Estimates, from a fitted model

Columns: ML-estimated bandgap [electron volts]; ML-estimated highest phonon frequency [cm⁻¹]; ML-estimated polycrystalline shear modulus [GPa]
Zn₀.₃₆₅Ga₀.₄₃₄₉Al₀.₀₁₈₁S 3.5 440 28.4
Rb₄PbI₆ 3.2 110 5.4
AgGaSe₁.₇S₀.₃ 1.9 340 18.2
Ca(MgP)2 2.1 320 43.1
SbOI 2.3 520 15.2
EuCdGeTe₄ 1.4 220 13.6
BaCu₂SnTe₄ 0.8 200 17.4
Al₂Ni₃O₆ (R-3c) 4.0 710 95
B13H8F2O 5.0 3100 13.4
Sr₂MnReO₆ 0.71 730 59
GaC₃SeSNCl₅ 3.4 1600 5.3
AgNb(VO₄)₂ 2.1 960 33.9
Ba3V6Si4O26 2.7 1100 42.2
SbMgO(AsO₄) 3.9 910 33.9
CsErCdSe3 2.5 210 15.1
Na₀.₉Cs₀.₁Nb₂PS₁₀ 1.8 640 12.4
BeCu₂Sn₀.₉Ge₀.₁Se₄ 1.3 510 29.7
RbAs₀.₉₅P₀.₀₅O₂ 3.9 860 11.3
Sr₂.₉₇Ca₀.₀₃SnO 0.59 250 37.1
Li2SiSO6 8.1 1200 43.3
Ir0.1Ru0.9Se2 0.79 300 93
Cu₁.₉Bi₀.₁O (Pn-3m) 2.2 610 10.5
Sm₄ZnTe₇ 0.9 180 24.6
Ni₂S₃O (P2₁/c) 0.77 630 45.2
Sn₀.₁₀₅Ba₀.₃₉₅TaS₃ 1.2 430 23.6
LuMn₀.₃Sr₀.₇O₃ 2.1 690 73
CsGdZn₀.₉₉Mn₀.₀₁S₃ 3.6 340 18.4
NbS₄Tl₃ 2.2 410 8.0
AlS₅ScZn₂ (Cmc2₁) 2.9 480 32.7
LaEuTe₃Au (Cmcm) 1.2 150 20.4
RuSi₀.₄₂Ge₀.₅₈ 0.19 400 89
Te₄AgCo₂In 0.66 230 17.9